Properties predicted by machine learning for real and hypothetical materials (not simulated directly)

ML-r²SCAN+rVV10 run on amorphous Ge21Si7Te5Se67 (remark: a learned potential made the glass) finished: density = 4.01 g/cm³